Within ML-r2SCAN, CsB4CN3 [P63/mmc] is found to have an electronic part of the relative permittivity at the r²SCAN level of 4.79.
Within ML-HSE06, BiSI [#186] is found to have an electronic dielectric constant of 8.1.